{"compound": "HfH2Te", "space_group": "R3m", "method": "ML-r2SCAN shifted to the HSE06 gap", "estimated E_onset − E_g [eV]": 0.27}